Read every value below as a machine-learned estimate of what the stated method would give, not as a calculation or measurement. Some random noise has been added.

We report the ML-hybrid DFT (HSE06) overall binding energy for the dopant-decorated vacancy S2Se2V in silicon-I (remark: all defects neutral) as 10.3 eV.
For a monovacancy with two Sb and two N substituted in its first shell in diamond-cubic Ge (Fd-3m), the ML-hybrid DFT (HSE06) cluster binding energy (isolated neutral vacancy and dopants minus the neutral cluster) is 6.8 eV.
System: a Nb interstitial neighboring a vanadium interstitial in zincblende SiGe (modeled as an ordered alloy); functional: ML-hybrid DFT (HSE06); E_b (energy released on pairing) for neutral defects: 0.7 eV.
With ML-hybrid DFT (HSE06), the binding energy Eb (neutral pair from neutral constituents, energy cost of separating the pair) for a defect pair of a sulfur dopant on a silicon site and an yttrium dopant on a germanium site in zinc-blende Si0.5Ge0.5 (ordered mixed crystal) is 2.9 eV.
ML-hybrid DFT (HSE06) binding energy (positive if they attract) (between neutral defects) for Cd on Si's site next to P on Si's site in zinc-blende SiGe (F-43m, an ordered alloy): about 1.43 eV.
For the binding energy Eb (> 0 is attractive) for neutral pair from neutral constituents of Sc on Si's site next to interstitial Pt in diamond cubic Si (Fd-3m), ML-hybrid DFT (HSE06) yields 3.0 eV.
For the H–Ni complex (H_Si–Ni_Ge) in zinc-blende Si₀.₅Ge₀.₅ (F4̄3m, alloy with ordered site occupancy), ML-hybrid DFT (HSE06) gives the pair binding energy (positive means attraction) for neutral pair from neutral constituents as 1.2 eV.
For a cluster of two Mg substituted next to a vacancy in diamond-cubic Ge (Fd-3m) with a single Cl interstitial attached, the ML-hybrid DFT (HSE06) interstitial binding energy (relative to the existing neutral cluster and a distant neutral interstitial, positive if bound) is about 2.9 eV.
Property: E_bind (neutral defects, isolated defects minus complex); system: a pair made of a Li dopant on a Si site and a La dopant on a Si site in zinc-blende SiGe (alloy in an ordered configuration); ML-hybrid DFT (HSE06) value: about 1.66 eV.
